ML estimates:

InY3O (Imma, orthorhombic); ML-r2SCAN; interband ε2 at 0.75 eV: 30.6
Sr3Ta6V2Cr4Cd9Te36 (P4/nmm); ML-r2SCAN; magnon energy bandwidth: 67 meV
SnTe2Se (Cmcm); ML-r²SCAN+rVV10; ρ0λ product: 27.1 ×10⁻¹⁶ Ω m²
Mn2CuF6 (P2_1/c, monoclinic); ML-r²SCAN+U; energy distance to the next-lowest conduction band with the same spin orientation: 0.03 eV
Sr4Cu3In (Amm2); ML-r2SCAN; rms electron group velocity at EF: 4.38 ×10⁵ m/s
SnHfO4 (Cmmm, orthorhombic), Sb incorporated on the Sn sublattice, at the defect's most favorable μ limit; ML-r²SCAN with HSE06 band edges (remark: further charges may be stable); formation energy (charge -1, Fermi level at VBM): 4.56 eV
Ga2ZnPt (Cmcm, orthorhombic); ML-r2SCAN; 44 component of the elastic stiffness tensor in Voigt notation: 35.1 GPa
Al2Au7Ca2 (C2/m, monoclinic); ML-r2SCAN; ρ0λ product: 16.4 ×10⁻¹⁶ Ω m²
Ni6Fe2Si (Immm, orthorhombic); ML-r2SCAN; lowest energy among non-FM spin configurations, referenced to FM: 22 meV per magnetic atom
R-3m Ba3As2O8(01-12) on Fm-3m ThO2(110); ML-r²SCAN+rVV10 with HSE06 band edges; conduction band offset Ec(film) − Ec(substrate): -0.52 eV
Ga7Ir3Nb20 (P4/nbm, tetragonal); ML-r2SCAN; 11 component of the elastic stiffness tensor in Voigt notation: 315 GPa
GaNi5 (Imm2, orthorhombic); ML-r2SCAN; resistivity scaling figure of merit ρλ for the best axis: 7.5 ×10⁻¹⁶ Ω m²